Estimates for ideal, clean interfaces

Task: estimate the surrogate r2SCAN+rVV10 result for tetragonal Hf$_2$Ge(101) with a cubic Nb$_3$Pt(100) overlayer.
Answer: work of separation W$_{sep}$ 4.11 J/m2